Properties predicted by machine learning for known or invented materials (not calculations)

ML-r²SCANh run on Be2GaSi2BiW2O15 [Cm, #8] finished: clamped-ion dielectric permittivity ε(∞) = 4.0
ML-HSE06 run on MgSrSi2O6 [Cmc21, #36] finished: clamped-ion dielectric permittivity ε(∞) = 2.6
ML-HSE06 run on CdCrF5 (cadmium chromium fluoride) [C2/c, #15] finished: clamped-ion dielectric permittivity ε(∞) = 2.3
ML-HSE06, on the structure from r²SCAN+U run on Zn3V2W2O12 [P1] finished: clamped-ion dielectric permittivity ε(∞) = 4.7
ML-r2SCAN run on intermetallic RbMg4Bi3 [P4/mmm, #123] finished: electronic dielectric permittivity εel (r2SCAN meta-GGA) = 9
ML-HSE06 run on BaPMo2O8 [Pmm2, #25] finished: clamped-ion dielectric permittivity ε(∞) = 4.1
ML-HSE06 run on Mg5Te3O14 [Cmce, #64] finished: clamped-ion dielectric permittivity ε(∞) = 3.3
ML-r2SCAN run on FrRbCu2Te2 (francium rubidium copper telluride) [Cm, #8] finished: electronic dielectric permittivity εel (r2SCAN meta-GGA) = 6.1